Values estimated by a neural network for real and hypothetical materials (not simulated directly)

[ML-r2SCAN] HfIr₅Ge (space group P4/mmm): shear sound velocity = 2.70 km s⁻¹
[ML-r2SCAN] Pt6InTi (space group Pm-3): shear sound velocity = 2.22 km s⁻¹
[ML-r2SCAN] Ho₆Ti₄Si₁₆GeRh₉ (space group P4/mnc): shear sound velocity = 3.24 km s⁻¹
[ML-r2SCAN] BaReO3 (space group P63/mmc): shear sound velocity = 2.86 km s⁻¹